Machine-learning estimates for real and hypothetical materials (not calculations)

| compound | symmetry | system | functional | remark | ionisation energy [eV] |
|---|---|---|---|---|---|
| SrCaCoF7 | P2/c | (101) surface, from the bulk band edges | ML-r2SCAN+U | - | 8.48 |
| calcium methanoate(100) | P43212 | from the bulk band edges | ML-r2SCAN meta-GGA | - | 7.01 |
| CaTi4(VO4)6 | R-3 | (10-14) surface, from the bulk band edges | ML-HSE06 hybrid DFT | - | 9.13 |
| lanthanum copper oxyselenide(001) | P4/nmm | from the bulk band edges | ML-r2SCAN meta-GGA | - | 4.99 |
| La2Se2S(100) | C2/m | from the bulk band edges | ML-HSE06 hybrid DFT | - | 6.00 |
| Ni2ScAsO6(10-11) | R3 | from the bulk band edges | ML-HSE06 hybrid DFT | - | 7.31 |
| rhombohedral samarium oxide fluoride(0001) | - | from the bulk band edges | ML-HSE06 hybrid DFT | 4f levels left out | 7.30 |
| ordered Rb0.5K0.5AuS(001) | Amm2 | from the bulk band edges | ML-HSE06 hybrid DFT | - | 3.90 |